Neural-network predictions for real and hypothetical materials (not first-principles results).

When a-Se₀.₅S₀.₃₃Si₀.₁₇ is calculated with ML-r²SCAN+rVV10 (remark: a learned potential made the glass), the formation energy per atom is -0.22 eV atom⁻¹.